Surrogate-model predictions

Task: estimate the estimated r2SCAN+rVV10 result for the ZrSi₂(010)/SnS₂(0001) interface (remark: this method failed a lab check: work of separation).
Answer: work of separation 2.09 J/m²

Task: estimate the estimated r2SCAN+rVV10 result for the Lu₂WO₆(101)/tetragonal HfO₂(001) interface.
Answer: work of separation 1.9 J/m²

Q: What does estimated r2SCAN+rVV10 give for the Mg(101̄0)/Re(0001) interface?
A: The work of separation is 2.78 J/m².

Task: estimate the estimated r2SCAN+rVV10 result for P6/mmm NbAu2(11-20) on Pa-3 CuS2(100).
Answer: work of separation 2.22 J/m²

Q: What does estimated r2SCAN+rVV10 give for R-3m Y2C(0001) on Pm-3m MgPd(111)?
A: The work of separation is 2.71 J/m².

Task: estimate the estimated r2SCAN+rVV10 result for the VNi₃(112)/TiSb₂(110) interface.
Answer: work of separation 3.08 J/m²

Task: estimate the estimated r2SCAN+rVV10 result for F-43m CdTe(100) on Fm-3m CdO(100).
Answer: work of separation 0.64 J/m²

Q: What does estimated r2SCAN+rVV10 give for Ni(001) on Al2O3(100) (β-gallia structure) (remark: this method failed a lab check: a work of adhesion's change between two substrates)?
A: The work of separation is 0.9 J/m².